* ZnNiMnO(PO<sub>4</sub>)<sub>2</sub> (space group Pnma): ML-r²SCAN+U estimated band gap E<sub>g</sub> 1.22 eV
* bilayer Th3TeCl7: ML-r²SCAN+rVV10 (remark: this method failed a lab check) W<sub>sep</sub> 0.244 J m⁻²
* Al<sub>0.125</sub>Ga<sub>0.875</sub>As<sub>0.5625</sub>P<sub>0.4375</sub>/GaAs heterojunction on GaAs(001): ML-HSE06+SOC (remark: this method failed a lab check) conduction band offset E<sub>c</sub>(GaAs) − E<sub>c</sub>(Al<sub>0.125</sub>Ga<sub>0.875</sub>As<sub>0.5625</sub>P<sub>0.4375</sub>) -0.27 eV
* Cs<sub>2</sub>MgS<sub>3</sub> (space group Pbcm): ML-r2SCAN (remark: without LO-TO splitting) highest Γ-point phonon frequency 502 1/cm